Properties predicted by machine learning for real and hypothetical materials (not calculations).

SrY5TaGe3Ru7 (I4mm) was studied in ML-DFT (r2SCAN), where its reflectivity at 633 nm equals 49.2 %.